Machine-learning estimates, not calculations

Nb3Sn(110) on W2B(101) by estimated r²SCAN+rVV10 -> interface separation energy 5.98 J/m^2
FeCo(110) on Re(10-10) by estimated r²SCAN+rVV10 -> interface separation energy 4.72 J/m^2